Estimated by a model fitted to DFT

At the surrogate HSE06 level, the complex formed by La incorporated on the Ga sublattice and Mg incorporated on the Zn sublattice in monoclinic InGaZnO4 (space group P2/m, no. 10) (long-range-ordered alloy) shows a pair binding energy for La(Ga)^0 + Mg(Zn)^0 → (La(Ga)-Mg(Zn))^0 (positive = bound) of 0.03 eV.
At the ML-HSE06 level, Zr on Zn's site next to interstitial Fe in zinc-blende ZnSe (space group F-43m) shows a pair binding energy for neutral defects (positive = bound) of 0.44 eV.
According to estimated HSE06, the complex formed by Al incorporated on the Si sublattice and Na incorporated on the Si sublattice in quartz (SiO2) (space group P3221, no. 154) has a pair binding energy for Al(Si)^0 + Na(Si)^+ → (Al(Si)-Na(Si))^+ (positive = bound) of 1.99 eV.
At the estimated HSE06 level, the complex formed by O incorporated on the S sublattice and Te incorporated on the S sublattice in 2H-MoS2 (space group P63/mmc, no. 194) shows a pair binding energy for Fermi energy at mid-gap (positive = bound) of 0.15 eV.
At the estimated HSE06 level, the complex formed by Sn incorporated on the Al sublattice and W incorporated on the Al sublattice in corundum (Al2O3) (remark: shallow levels aren't counted) shows a charge-state transition level (3+/2+) referenced to the VBM of 2.92 eV.
According to ML-HSE06, the complex formed by Hf incorporated on the Ga sublattice and O incorporated on the N sublattice in hexagonal GaN has a pair binding energy for neutral defects (positive = bound) of -0.25 eV.
At the ML-HSE06 level, the complex formed by an O vacancy and Be at an interstitial site in sinoite (Si2N2O) shows a pair binding energy for V(O)^0 + Be(i)^+ → (V(O)-Be(i))^+ (positive = bound) of 2.21 eV.
According to ML-HSE06, the complex formed by La incorporated on the Ga sublattice and Se incorporated on the P sublattice in 3C-GaP has a pair binding energy for neutral defects (positive = bound) of 0.13 eV.